ML estimates for known or invented materials (not simulated directly):

We ran ML-r2SCAN on La3ZrO in Pnma and found that its bulk modulus K is 55 GPa. We ran ML-r2SCAN on HgGeAs4P in P4_12_12, #92 (T = 300 K) and found that its lattice thermal conductivity without isotope scattering is 1.17 W/(m K). When a-Si34.5Sr2.2O47.5N15.8 is calculated with ML-r²SCAN with HSE06's shift (remark: a learned potential made the glass; this method failed a lab check), the predicted Tauc gap energy E_T is 5.57 eV. When tetragonal nickel fluoride (101) on top of hexagonal gallium nitride (11-20), lattice match 2 is calculated with ML-r²SCAN+rVV10 with HSE06 band edges, the ΔE_v (NiF2 relative to GaN) is -1.40 eV.